Approximate values: calculated results with some random noise added.

According to approximate HSE06, the binding energy E_b (neutral pair from neutral constituents, positive if bound) for a Ga_Al-H_i pair in wurtzite AlN (P6_3mc, hexagonal) equals about 0.6 eV.
Question: For H solute in Ir at 550 K, what is the Gibbs free energy of grain boundary segregation in approximate r2SCAN? Answer: -0.66 eV.
For the unrelaxed interfacial separation energy per unit area of a film of largely disordered Al on a-HfO2, with 7 O/nm² at the interface (remark: a learned potential made the glass), approximate r2SCAN yields about 3.67 J/m².
For Be on C's site next to N on C's site in C (Fd-3m), the binding energy E_b (neutral pair from neutral constituents, positive if bound) expected from approximate HSE06 is 6.18 eV.
Our approximate r2SCAN estimate of the (2+/+) level relative to the valence band maximum for Li_Al in α-Al2O3 (R-3c, rhombohedral) (remark: the host may rearrange around Li_Al(+2); the host may rearrange around Li_Al(+1)) is about -0.46 eV.
[approximate r²SCAN+rVV10 with HSE06 band edges] The CBO (Pd3P2S8 relative to Bi2Se3) for rhombohedral Bi2Se3(0001) with a trigonal Pd3P2S8(0001) overlayer is 1.47 eV.
